Machine-learning estimates, not calculations

| Crystal | System | Method | Remark | Trap depth E$_c$ − E$_t$ (2+/1+) [eV] |
|---|---|---|---|---|
| α-aluminum oxide | Zr-Ag pair (Zr$_\text{Al}$–Ag$_\text{Al}$) | estimated HSE06 | shallow levels aren't counted | 8.09 |